Q: What does ML-r²SCAN+U+rVV10 give for Co(ScS₄)₂ (C2/c)?
A: The mh* (∥ c) is 1.81 m_e.

Q: What does ML-r²SCAN+rVV10 give for RbLiHgS₂ (I-4m2)?
A: The mh* (∥ c) is 0.95 m_e.